Estimates, from a fitted model

# ML-estimated band gap [electron volts]; ML-estimated Debye temperature θ_D [K]; ML-estimated Young's modulus E [GPa]
Ag0.5FK0.5: 4.14 233 35.6
ZnInGaS4: 3.22 289 64
SrGa4Fe3Se10: 1.28 221 53
BaLi2SiSe4: 3.21 232 46.7
In4As3P: 0.59 253 74
DyH3Pd3O9: 1.65 412 155
AgInMoS4: 1.39 221 56
BaSbAuSe3: 1.60 155 37.1